Estimated by a model fitted to DFT

Task: estimate the ML-predicted r2SCAN+rVV10 result for tetragonal ZrS(001) grown on cubic MgAu(100).
Answer: work of separation 1 J/m²

Q: What does ML-predicted r2SCAN+rVV10 give for orthorhombic Au2O3(010) grown on cubic BaF2(110)?
A: The work of separation is 1 J/m².

Task: estimate the ML-predicted r2SCAN+rVV10 result for hexagonal TaS2(0001) grown on cubic NbIr3(100).
Answer: work of separation 2.9 J/m²

Task: estimate the ML-predicted r2SCAN+rVV10 result for tetragonal MoSi2(101) grown on hexagonal GaN(0001)B (remark: this method failed a lab check: work of separation).
Answer: work of separation 2.2 J/m²